Estimates, from a fitted model

# ML-estimated band gap [eV]; ML-estimated average volume per atom [Å³]; ML-estimated melting point [K]; ML-estimated Debye temperature [K]; ML-estimated thermal conductivity [W m⁻¹ K⁻¹]
Cu$_2$GeSe$_{0.83}$S$_{2.17}$ is 1.5, 19.4, 1030, 297, 1.53
NaYbS$_4$Ge is 2.2, 23, 1235, 239, 1.54
YCuSnS3 is 1.6, 21, 1202, 269, 0.97
Cu$_2$Sn$_{0.38}$Si$_{0.62}$S$_3$ is 1.7, 18.6, 1171, 319, 1.42
Li$_2$CeSb$_2$ is 0.46, 25, 1365, 248, 2.58
Li$_2$As$_{1.6}$In$_{0.4}$Se$_5$ is 1.6, 24, 724, 194, 0.97
Ti$_4$GaSe$_8$ is 0.21, 21, 1454, 275, 1.25
KCaBO$_3$ is 6.2, 13.6, 1512, 445, 2.82
Eu0.95Be0.05S (Fm-3m) is 1.7, 26, 2158, 270, 2.55
Na$_7$Ag$_5$S$_6$ is 2.2, 21, 1052, 256, 1.12
CaPd$_{0.28}$Mn$_{0.72}$O$_3$ is 1.2, 10.7, 1730, 555, 2.74
Cu$_{1.95}$ZnPt$_{0.0185}$Ge$_{0.3515}$Si$_{0.64}$Se$_4$ is 1.7, 21, 1201, 268, 1.78
ScAgS$_2$ is 2.1, 19.9, 1510, 264, 1.37
KAsS2 is 2.2, 28, 690, 188, 1.51
BeSb is 0.67, 19.0, 1165, 361, 14.8
Na2CdBr4 is 4.3, 29, 738, 157, 0.78